Surrogate-model predictions

[ML-HSE06 hybrid DFT] o-hafnium oxide in Pca21, Al_Hf–P_Hf: complex binding energy (energy cost of separating the pair) for Fermi level at the host's own trapped hole's level = 0.72 eV
[ML-predicted HSE06 hybrid DFT] cubic yttrium oxide in Ia-3, Sn_Y–Zn_Y: complex binding energy (energy cost of separating the pair) for Sn_Y[+] + Zn_Y[0] → (Sn_Y-Zn_Y)[+] = 0.49 eV
[ML-predicted HSE06 hybrid DFT] SiC in F-43m, Sn migration by the interstitial mechanism, 3C, charge 0: migration barrier = 2.11 eV
[estimated HSE06 hybrid DFT] corundum (alumina), Ca_Al–Te_O: complex binding energy (energy cost of separating the pair) for Ca_Al[+] + Te_O[3+] → (Ca_Al-Te_O)[4+] = 3.13 eV
[surrogate HSE06 hybrid DFT] diamond cubic Si in Fd-3m, N on Si's site next to interstitial Co: complex binding energy (energy cost of separating the pair) for N_Si[-] + Co_i[+] → (N_Si-Co_i)[0] = 1.57 eV
[estimated HSE06 hybrid DFT] zinc-blende GaAs in F-43m, Cl on As's site next to interstitial Be: complex binding energy (energy cost of separating the pair) for Cl_As[0] + Be_i[0] → (Cl_As-Be_i)[0] = 0.9 eV
[ML-HSE06 hybrid DFT] α-quartz silica, Sr_Si–Y_Si (remark: shallow levels aren't counted): trap level Et − Ev (-/2-) = 3.82 eV
[ML-predicted HSE06 hybrid DFT] zinc-blende boron nitride, Fe_B–Na_B (remark: shallow levels aren't counted): trap depth Ec − Et (2-/3-) = 0.37 eV